Machine-learning estimates for real and hypothetical materials (not first-principles results)

GaPb on amorphous ZrO2 with 2 O/nm² between them by ML-DFT (r2SCAN) (remark: a learned potential made the glass) -> W_sep (unrelaxed) 1.52 J/m2
film of crystalline Mo3Ti on a-HfSiO4, with 4.5 O/nm² at the interface by ML-DFT (r2SCAN) (remark: a learned potential made the glass) -> W_sep (unrelaxed) 1.68 J/m2
film of crystalline W3Ru on a-Al2O3 by ML-DFT (r2SCAN) (remark: a learned potential made the glass) -> W_sep (unrelaxed) 2.44 J/m2
film of crystalline TaZrN2 on a-HfSiO4, with 4.5 O/nm² at the interface by ML-DFT (r2SCAN) (remark: a learned potential made the glass) -> W_sep (unrelaxed) 3.29 J/m2
film of crystalline Ti3HfN4 on a-Al2O3 by ML-DFT (r2SCAN) (remark: a learned potential made the glass) -> W_sep (unrelaxed) 1.37 J/m2
film of crystalline Zr3W on a-HfSiO4 by ML-DFT (r2SCAN) (remark: a learned potential made the glass) -> W_sep (unrelaxed) 2.99 J/m2
film of largely disordered RuSr on a-Al2O3 by ML-DFT (r2SCAN) (remark: a learned potential made the glass) -> W_sep (unrelaxed) 3.16 J/m2
film of largely disordered Pt3Zr on a-ZrO2, with 7 O/nm² at the interface by ML-DFT (r2SCAN) (remark: a learned potential made the glass) -> W_sep (unrelaxed) 3.93 J/m2
film of PdTa on a-HfSiO4 by ML-DFT (r2SCAN) (remark: a learned potential made the glass) -> W_sep (unrelaxed) 1.19 J/m2
film of Al3Hf on a-ZrO2, with 2 O/nm² at the interface by ML-DFT (r2SCAN) (remark: a learned potential made the glass) -> W_sep (unrelaxed) 2.89 J/m2
largely disordered Nb3Ca on amorphous HfO2 by ML-DFT (r2SCAN) (remark: a learned potential made the glass) -> W_sep (unrelaxed) 3.58 J/m2
OsTa on amorphous SiO2 by ML-DFT (r2SCAN) (remark: a learned potential made the glass) -> W_sep (unrelaxed) 2.10 J/m2
film of LuPb on a-Al2O3, with 4.5 O/nm² at the interface by ML-DFT (r2SCAN) (remark: a learned potential made the glass) -> W_sep (unrelaxed) 3.31 J/m2
film of LuRu on a-SiO2 by ML-DFT (r2SCAN) (remark: a learned potential made the glass) -> W_sep (unrelaxed) 2.27 J/m2
film of Sn3Co on a-SiO2 by ML-DFT (r2SCAN) (remark: a learned potential made the glass) -> W_sep (unrelaxed) 0.04 J/m2
film of largely disordered ScTc on a-ZrO2, with 2 O/nm² at the interface by ML-DFT (r2SCAN) (remark: a learned potential made the glass) -> W_sep (unrelaxed) 4.88 J/m2